Task: estimate the ML-r²SCAN with HSE06 band edges result for a vacant cesium site (Va_Cs) in Cs2PaUSe6 [Fm-3m] (under the most favorable growth conditions for the defect) (remark: further charges may be stable).
Answer: defect formation energy with E_F halfway between the VBM and CBM 0.73 eV

Task: estimate the ML-r²SCAN with HSE06 band edges result for a lithium interstitial defect (Li_i) in bixbyite Lu2O3 (under the most favorable growth conditions for the defect) (remark: further charges may be stable).
Answer: defect formation energy with E_F halfway between the VBM and CBM -0.82 eV

Q: What does ML-r²SCAN with HSE06 band edges give for the oxygen self-interstitial (O_i) in BeHf(PO4)2 [C2/m] (under the most favorable growth conditions for the defect) (remark: further charges may be stable)?
A: The defect formation energy with E_F halfway between the VBM and CBM is 3.07 eV.

Q: What does ML-r²SCAN+rVV10 with HSE06 band edges give for In vacancy in TlInTe2 [Pmc21] (in the growth that favours it most) (remark: further charges may be stable)?
A: The defect formation energy with E_F halfway between the VBM and CBM is 0.88 eV.

Q: What does ML-r²SCAN with HSE06 band edges give for a magnesium atom occupying an indium lattice site (Mg_In) in Cu2In2SeS3 [C2] (under the most favorable growth conditions for the defect) (remark: further charges may be stable)?
A: The defect formation energy with E_F halfway between the VBM and CBM is 0.43 eV.

Q: What does ML-r²SCAN+rVV10 with HSE06 band edges give for a hydrogen interstitial defect (H_i) in PaIrS4 [Cccm] (under the most favorable growth conditions for the defect) (remark: further charges may be stable)?
A: The defect formation energy with E_F halfway between the VBM and CBM is 1.25 eV.

Task: estimate the ML-r²SCAN with HSE06 band edges result for a scandium atom occupying a niobium lattice site (Sc_Nb) in Bi7Nb3O18 [P1] (under the most favorable growth conditions for the defect) (remark: further charges may be stable).
Answer: defect formation energy with E_F halfway between the VBM and CBM -0.43 eV

Q: What does ML-r²SCAN+rVV10 with HSE06 band edges give for a ruthenium atom occupying a cadmium lattice site (Ru_Cd) in CdZnTe2 [P3m1] (under the most favorable growth conditions for the defect) (remark: further charges may be stable)?
A: The defect formation energy with E_F halfway between the VBM and CBM is 1.73 eV.

Q: What does an ML model of the study of a defect (r²SCAN+rVV10, against HSE06's band edges) give for a hydrogen interstitial defect (H_i) in B4As3S4 [P312] (remark: further charges may be stable)?
A: The ΔH_f of the defect at E_F = E_VBM + E_g/2 in its most favorable growth limit is 1.90 eV.

Task: estimate the ML-r²SCAN with HSE06 band edges result for interstitial As in Dy3Ag3As4 [I-43d] (in the growth that favours it most) (remark: further charges may be stable).
Answer: defect formation energy with E_F halfway between the VBM and CBM 2.36 eV

Task: estimate the ML model of the study of a defect (r²SCAN, against HSE06's band edges, with one trapped carrier's self-interaction removed) result for a zinc interstitial defect (Zn_i) in TiZrO4 [P-4m2] (remark: further charges may be stable).
Answer: ΔH_f of the defect at E_F = E_VBM + E_g/2 in its most favorable growth limit -0.57 eV

Q: What does an ML model of the study of a defect (r²SCAN, against HSE06's band edges, with one trapped carrier's self-interaction removed) give for Fe on Mg's site in Ca2MgO3 [P-3m1] (remark: further charges may be stable)?
A: The ΔH_f of the defect at E_F = E_VBM + E_g/2 in its most favorable growth limit is 0.48 eV.